Output of a DFT surrogate for possibly hypothetical materials.

At the ML-r²SCAN+rVV10 level, an orthorhombic OsP2 (101)/rhombohedral GeTe (11-20) stack shows an interface dipole barrier of 0.27 eV. At the ML-r²SCAN+rVV10 level, a cubic CaF2 (111)/monoclinic MnPS3 (001) stack shows an interface dipole barrier of 0.14 eV. At the ML-r²SCAN+rVV10 level, a NaCl-type LiH (100)/L-Mg2NF (001) stack, lattice match 3 shows an interface dipole barrier of 0.08 eV. At the ML-r²SCAN+rVV10 level, an orthorhombic Ag2BaSnSe4 (001)/monoclinic AlGa3N4 (010) [wurtzite (11-20)] stack shows an interface dipole barrier of 0.01 eV. According to ML-r²SCAN+rVV10, a hexagonal AlB2 (10-11)/InSe (0001) [P6_3/mmc] stack has an interface dipole barrier of 0.00 eV. At the ML-r²SCAN+rVV10 level, a trigonal CaI2 (0001)/cubic LiCl (100) stack, lattice match 2 shows an interface dipole barrier of -0.01 eV. According to ML-r²SCAN+rVV10, a hexagonal CrSb (10-10)/cubic InP (100) stack, lattice match 2 has an interface dipole barrier of -0.37 eV. According to ML-r²SCAN+rVV10, a cubic AlP (110)/monoclinic Ga4GeO8 (20-1) stack has an interface dipole barrier of -0.89 eV.